Approximate values from a learned model for known or invented materials (not calculations):

With an ML model of the study of a defect (r²SCAN, against HSE06's band edges, with one trapped carrier's self-interaction removed), we obtain for As-site C in InGeAs (Imm2) (remark: further charges may be stable) an energy of formation of the defect with the Fermi energy at the gap centre, in the growth limit that favours it of 2.52 eV.